Surrogate-model predictions

At the ML-predicted r2SCAN+rVV10 level, P63/mmc ScTe(10-10) on P4/nbm BaAl2Te4(100) (remark: this method failed a lab check: work of separation) shows a work of separation per unit area of 0.4 J m-2. According to ML-predicted r2SCAN+rVV10, trigonal Ta$_2$C(01$\bar{1}$1)/TiO$_2$(100) [P4$_2$/mnm] (remark: this method failed a lab check: work of separation) has a work of separation per unit area of 1.9 J m-2. According to ML-predicted r2SCAN+rVV10, 3C-Ag(100)/wurtzite CuI(10$\bar{1}$0) (remark: this method failed a lab check: work of separation) has a work of separation per unit area of 0.87 J m-2. According to ML-predicted r2SCAN+rVV10, cubic Ni$_3$Ge(111)/cubic ScAl$_3$(111) has a work of separation per unit area of 3.35 J m-2. At the ML-predicted r2SCAN+rVV10 level, cubic SrPd$_2$(111)/413 MAX phase AlTi$_4$N$_3$(0001) shows a work of separation per unit area of 2.62 J m-2. According to ML-predicted r2SCAN+rVV10, orthorhombic Pd$_3$S(001)/B2 HoHg(110) has a work of separation per unit area of 3.37 J m-2. At the ML-predicted r2SCAN+rVV10 level, face-centered cubic Pd(111)/cubic HoTe(100) shows a work of separation per unit area of 2.83 J m-2. According to ML-predicted r2SCAN+rVV10, tetragonal Cr$_5$B$_3$(112)/CsCl-type VTc(111) has a work of separation per unit area of 5.39 J m-2.